Surrogate-model predictions

Crystal & Method & Remark & Ideal work of separation [J/m²] \\
\hline
Zr-terminated orthorhombic perovskite-type SrZrO$_3$(010) covered by Re(0001) & ML-r2SCAN+rVV10 & this method failed a lab check: a work of adhesion's change between two substrates & 1.64 \\
monoclinic tungsten trioxide-type WO$_3$($\bar{1}$01) covered by Ir(001) & ML-r2SCAN+rVV10 & this method failed a lab check: a work of adhesion's change between two substrates & 0.82 \\
rhombohedral RbSmO$_2$(0001)/trigonal Te(10$\bar{1}$0) interface & ML-r2SCAN+rVV10 & - & 0.43 \\
Pnma CoB(110) on Fm-3m Fe3Al(100) & ML-r2SCAN+rVV10 & - & 4.97 \\
Al(001) on ZrO2(−111) (baddeleyite structure) & ML-r2SCAN+rVV10 & this method failed a lab check: a work of adhesion's change between two substrates & 1.26 \\
cubic SrPd$_2$(110)/tetragonal TiAl(101) interface & ML-r2SCAN+rVV10 & - & 2.92 \\
P63/mmc VP(10-10) on P4mm BaTiO3(100) & ML-r2SCAN+rVV10 & this method failed a lab check: work of separation & 1.17 \\
orthorhombic RuB$_2$(001)/tetragonal W$_5$Si$_3$(110) interface & ML-r2SCAN+rVV10 & - & 4.82 \\
R-3m Y2C(0001) on P-3m1 La2O2S(01-11) & ML-r2SCAN+rVV10 & this method failed a lab check: work of separation & 1.22 \\
L12 ScRh$_3$(111)/trigonal BaMg$_2$Sb$_2$(0001) interface & ML-r2SCAN+rVV10 & this method failed a lab check: work of separation & 2.04 \\
cubic Pd$_3$Sn(100)/cubic LiZn(100) interface & ML-r2SCAN+rVV10 & - & 3.12 \\
rhombohedral TlErS$_2$(0001)/trigonal Er$_2$O$_2$Se(0001) interface & ML-r2SCAN+rVV10 & - & 0.24 \\
loellingite FeAs$_2$(010)/enargite Cu$_3$AsS$_4$(110) interface & ML-r2SCAN+rVV10 & - & 0.76 \\
Fm-3m TiN(100) on R-3m KSmS2(10-11) & ML-r2SCAN+rVV10 & this method failed a lab check: work of separation & 0.4 \\
CsCl-type NdHg(100)/cubic TiC(100) interface & ML-r2SCAN+rVV10 & - & 2.16 \\
P63/mmc Mg(10-10) on R-3c Ni3C(01-12) & ML-r2SCAN+rVV10 & - & 3.14 \\